Neural-network predictions for known or invented materials (not simulated directly).

When SrSe3S4 in Pm (at 300 K) is calculated with ML-r²SCAN, the lattice thermal diffusivity is 0.50 mm²/s.
We ran ML-r²SCAN on RbAcO2 in R-3m (at 300 K) and found that its lattice thermal diffusivity is 2.22 mm²/s.
We ran ML-r²SCAN on LiAgB₂TeSe₃ in Pc (temp. 300 K) and found that its lattice thermal diffusivity is 0.66 mm²/s.
We ran ML-r²SCAN on ZnIn₂Se₄ in I4̄2m (temp. 300 K) and found that its lattice thermal diffusivity is 3.80 mm²/s.
We ran ML-r²SCAN+rVV10 on CsK₂Rb₃Be₆As₆ in P3̄m1 (temp. 300 K) and found that its lattice thermal diffusivity is 2.36 mm²/s.
When AgCuSb2S4 in P21/m (at 300 K) is calculated with ML-r²SCAN, the lattice thermal diffusivity is 0.48 mm²/s.
We ran ML-r²SCAN+rVV10 on Bi2Rb3S7 in Cmc21 (at 300 K) and found that its lattice thermal diffusivity is 0.40 mm²/s.
We ran ML-r²SCAN on ordered Mg₀.₄₃₇₅Cd₀.₅Hg₀.₀₆₂₅S in Pna2₁ (temp. 300 K) and found that its lattice thermal diffusivity is 1.88 mm²/s.
When Rb₃AsO₄ in P6₃ (temp. 300 K) is calculated with ML-r²SCAN, the lattice thermal diffusivity is 0.40 mm²/s.
We ran ML-r²SCAN on YSbO₄ in C2/c (temp. 300 K) and found that its lattice thermal diffusivity is 2.77 mm²/s.
When Sr₃Fe₂O₅Te in Pbcn (temp. 300 K) is calculated with ML-r²SCAN, the lattice thermal diffusivity is 1.18 mm²/s.
When BaLi₂Ta₄Cd₂O₁₄ in R3̄c (temp. 300 K) is calculated with ML-r²SCAN, the lattice thermal diffusivity is 0.90 mm²/s.
When CsHf2Br9 in P2/c (at 300 K) is calculated with ML-r²SCAN+rVV10, the lattice thermal diffusivity is 0.298 mm²/s.
When BaBe₃Zn₂P₈ in R3m (temp. 300 K) is calculated with ML-r²SCAN, the lattice thermal diffusivity is 2.96 mm²/s.
We ran ML-r²SCAN on LaSc₃(GaO₃)₄ in R32 (temp. 300 K) and found that its lattice thermal diffusivity is 1.63 mm²/s.
We ran ML-r²SCAN on La₂O₂(SeO₄) in Ccce (temp. 300 K) and found that its lattice thermal diffusivity is 1.54 mm²/s.
When Cs₃Co₂F₉ in P6₃/mmc (temp. 300 K) is calculated with ML-r²SCAN+U+rVV10, the lattice thermal diffusivity is 0.43 mm²/s.
When ordered KTe₀.₅S₁.₅ in Pnma (temp. 300 K) is calculated with ML-r²SCAN+rVV10, the lattice thermal diffusivity is 0.51 mm²/s.
We ran ML-r²SCAN+rVV10 on SiHgGeO₄ in P2₁2₁2₁ (temp. 300 K) and found that its lattice thermal diffusivity is 0.73 mm²/s.
We ran ML-r²SCAN on Sr2SnO2Se2 in I4/mmm (at 300 K) and found that its lattice thermal diffusivity is 2.39 mm²/s.
When SrNbSi₂O₇ in P1 (temp. 300 K) is calculated with ML-r²SCAN, the lattice thermal diffusivity is 1.90 mm²/s.
We ran ML-r²SCAN on Hg₂V₂O₇ in C2/m (temp. 300 K) and found that its lattice thermal diffusivity is 0.75 mm²/s.
We ran ML-r²SCAN+U on LiCoF₄ in Cmmm (temp. 300 K) and found that its lattice thermal diffusivity is 2.09 mm²/s.
When Ba₄Ca₂Be₂ZnAs₆ in P1̄ (temp. 300 K) is calculated with ML-r²SCAN+rVV10, the lattice thermal diffusivity is 1.21 mm²/s.
When As₂S₃ in Cc (temp. 300 K) is calculated with ML-r²SCAN, the lattice thermal diffusivity is 0.97 mm²/s.
We ran ML-r²SCAN+rVV10 on CuMg₄O₅ in C2 (temp. 300 K) and found that its lattice thermal diffusivity is 3.78 mm²/s.
When Fe₃Mo₂O₈(OH)₂ in P1̄ (temp. 300 K) is calculated with ML-r²SCAN, the lattice thermal diffusivity is 1.22 mm²/s.
We ran ML-r²SCAN on SrMn₂S₄ in Fdd2 (temp. 300 K) and found that its lattice thermal diffusivity is 1.35 mm²/s.
When TlZn₈Co₁₅S₃₂ in R3̄m (temp. 300 K) is calculated with ML-r²SCAN+rVV10, the lattice thermal diffusivity is 6.3 mm²/s.
When ordered TlTe₀.₅S₈.₅Mo₃ in I4/mcm (temp. 300 K) is calculated with ML-r²SCAN+rVV10, the lattice thermal diffusivity is 0.51 mm²/s.
When RaV2(P2O7)2 in P-1 (at 300 K) is calculated with ML-r²SCAN+U, the lattice thermal diffusivity is 1.65 mm²/s.